1. Sr(BF4)2 (space group C2/m): ML-r²SCAN εs 5.7
2. CuSr₃Sb₂O₉ (space group C2/m, monoclinic): ML-r²SCAN electron effective mass m* 0.6 m_e
3. HCeAs₄O₁₂ (space group P2₁, monoclinic): ML-r2SCAN+U compression modulus 51 GPa
4. LaMg(111) [Pm3̄m]/Fe₂B(101) [I4/mcm]: ML-r2SCAN+rVV10 (remark: this method failed a lab check) W_sep 3.1 J/m2
5. NiSe (space group P6₃/mmc, hexagonal): ML-r2SCAN+rVV10 isotopically pure average lattice thermal conductivity at 300 K (r2SCAN, BTE) 6 W/mK
6. VPt deposited on β-Ga₂O₃(2̄01): ML-r²SCAN energy per unit interface area 0.4 J/m2
7. BeCu₂SiS₄ (space group I4̄2m, tetragonal): ML-r²SCAN isotopically pure average lattice thermal conductivity at 300 K (r2SCAN, BTE) 10 W/mK
8. Y2Si3Ni3Ge2Pd5 (space group Fddd), neutral Si vacancy, Si-rich: ML-r²SCAN ΔEf 2.1 eV
9. melt-quenched amorphous Ge₁₇Sb₂₃Se₄₈S₁₂ (at.%): ML-r2SCAN with HSE06's shift (remark: a learned potential made the glass; this method failed a lab check) predicted Tauc optical gap 1.5 eV
10. CuZn(110) bonded to Ni₂Si(101): ML-r2SCAN+rVV10 (remark: this method failed a lab check) W_sep 3.2 J/m2
11. CuAu (space group Pm3̄m, cubic), Au vacancy hopping, path: the easiest: ML-r2SCAN on a learned potential's paths Em 0.6 eV
12. Fe₂KAs₂ (100) (space group I4/mmm, tetragonal): ML-r²SCAN r2SCAN-calculated adsorption energy E_ads for CH₃ 0.7 eV
13. TiAl(101) bonded to YTaO₄(010): ML-r2SCAN+rVV10 with HSE06 band edges n-type barrier height 1.0 eV
14. Al₀.₀₆₂₅Ga₀.₉₃₇₅As₀.₆₂₅P₀.₃₇₅–Al₀.₅₆₂₅Ga₀.₄₃₇₅As₀.₈₇₅P₀.₁₂₅ heterointerface grown on GaAs(001): ML-HSE06+SOC (remark: this method failed a lab check) band offset VBM(Al₀.₀₆₂₅Ga₀.₉₃₇₅As₀.₆₂₅P₀.₃₇₅) − VBM(Al₀.₅₆₂₅Ga₀.₄₃₇₅As₀.₈₇₅P₀.₁₂₅) 0.2 eV
15. Al₂SmNdO₆ (101̄1) (space group R32, rhombohedral): ML-r²SCAN surface formation energy 1.8 J/m2
16. Ba₂ZnN₂(110) [I4/mmm]/CdS(100) [F4̄3m]: ML-r2SCAN+rVV10 (remark: this method failed a lab check) W_sep 1.1 J/m2
17. melt-quenched amorphous Si₀.₅₅Ta₀.₄₅O₁.₈₅N₀.₂₅: an ML model of a learned potential mass density 4.5 g/cm³
18. CuPd(110) bonded to Sr-terminated SrSnO₃(010): ML-r2SCAN+rVV10 (remark: this method failed a lab check) W_sep 1.0 J/m2
19. amorphous HfO₂–crystalline BeWN₂ interface: ML-r²SCAN (remark: a learned potential made the glass; this method failed a lab check) metal gate effective work function 4.1 eV
20. PbHfO₃–SrZr₀.₇₅Sn₀.₂₅O₃ heterointerface grown on LaInO₃(001): an ML model of a dielectric-dependent hybrid+SOC (remark: this method failed a lab check) band offset CBM(SrZr₀.₇₅Sn₀.₂₅O₃) − CBM(PbHfO₃) 1.5 eV
21. F-43m GaP(110) on Pnnm FeP2(010): ML-r2SCAN+rVV10 with HSE06 band edges band offset VBM(GaP) − VBM(FeP₂) 0.3 eV
22. Pt₃Sn(111) bonded to corundum-structured Al₂O₃(0001): ML-r2SCAN+rVV10 (remark: this method failed a lab check) W_sep 1.2 J/m2
23. SnCdAsP (010) (space group Cc, monoclinic), from the bulk band edges: ML-r²SCAN ionisation energy 5.2 eV
24. melt-quenched amorphous In₁₀Ge₁₆Te₅₄S₂₀ (at.%): ML-r²SCAN (remark: a learned potential made the glass) static dielectric constant 23
25. SnV₇Al₈O₂₄ (space group R3̄, rhombohedral): ML-r2SCAN+U shear elastic modulus 119 GPa
26. HgInCs₆Ge₅Te₂ (space group P1, triclinic), temperature: 300: ML-r2SCAN+rVV10 isotopically pure average lattice thermal conductivity at 300 K (r2SCAN, BTE) 0.24 W/mK
27. Rb3ReO5 (space group P21212): ML-r2SCAN+U electron effective mass m* 7 m_e
28. amorphous In₀.₉Ba₀.₁O₁.₀₅N₀.₂₆–GaSb interface: ML-r2SCAN with hybrid band edges (remark: a learned potential made the glass; this method failed a lab check) conduction-band offset ΔEc (In₀.₉Ba₀.₁O₁.₀₅N₀.₂₆ relative to GaSb) -0.7 eV
29. Ti₃VNb (space group Cmcm, orthorhombic): ML-r²SCAN predicted E_gap 0.0 eV
30. Sr₀.₅Ca₀.₅ZrO₃–PbZr₀.₇₅Sn₀.₂₅O₃ heterointerface grown on GdScO₃(001): an ML model of a dielectric-dependent hybrid+SOC (remark: this method failed a lab check) band offset VBM(Sr₀.₅Ca₀.₅ZrO₃) − VBM(PbZr₀.₇₅Sn₀.₂₅O₃) -1.1 eV
31. CuRu₄Ti₅ (space group P4/mmm, tetragonal): ML-r²SCAN compression modulus 205 GPa
32. Au(111) [Fm3̄m] on a BaO(100) [Fm3̄m] substrate: ML-r2SCAN+rVV10 with HSE06 band edges (remark: this method failed a lab check) n-type barrier height 2.3 eV